ML estimates for possibly hypothetical materials (not simulated directly).

Crystal & Space group & System & Functional & Result \\
\hline
Sr2CrNbO6 & Fm-3m & at 300 K & ML-r2SCAN+U & isotopically pure lattice thermal conductivity 7.7 W/(m K) \\
lanthanum oxyhydride (LaHO) & F$\bar{4}$3m & temperature: 300 & ML-r²SCAN & mean lattice thermal conductivity with one isotope of each element at 300 K by the Boltzmann equation in r2SCAN 21.2 W/(m K) \\
calcium silicon nitride (CaSiN$_2$) & Cmce & temperature: 300 & ML-r²SCAN & mean lattice thermal conductivity with one isotope of each element at 300 K by the Boltzmann equation in r2SCAN 6.4 W/(m K) \\
Ru$_2$Fe$_2$Sn$_8$O$_{13}$ & C2/m & calculated at 300 K & ML-r2SCAN+U & isotopically pure lattice thermal conductivity 3.17 W/(m K) \\